# Predictions of a model fitted to DFT for known or invented materials

With ML-r²SCANh, we obtain for the neutral N vacancy (V_{N}) in orthorhombic Pt2ON2 (Cmc2_1, no. 36) (N-rich) an E_form of 1.30 eV.

With ML-r²SCAN+rVV10, we obtain for the neutral Te vacancy (V_{Te}) in trigonal ordered HgTe0.2S0.8 (P3m1, no. 156) (Te-rich) an E_form of 0.68 eV.